Surrogate-model predictions

Al(110) on Bi4Se3(0001) by ML-r²SCAN+rVV10 => ideal work of separation (W_sep) 0.62 J/m2
PtGe2(010) on CoPt(101) by ML-r²SCAN+rVV10 => ideal work of separation (W_sep) 2.71 J/m2
P-3m1 Ta2C(10-10) on P63/mmc NiSb(0001) by ML-r²SCAN+rVV10 => ideal work of separation (W_sep) 4.67 J/m2
PdCu3(111) on Zr(0001) by ML-r²SCAN+rVV10 => ideal work of separation (W_sep) 4.04 J/m2